Output of a DFT surrogate for materials that may not exist.

an ML model of a dielectric-dependent hybrid + spin-orbit coupling gives the interface of β-Al1.5In0.25Ga0.25O3 with β-Al1.25In0.5Ga0.25O3, strained to β-Al0.25Ga1.75O3 (001) (remark: this method failed a lab check) a barrier height for electrons going from β-Al1.5In0.25Ga0.25O3 to β-Al1.25In0.5Ga0.25O3 of -0.5 eV.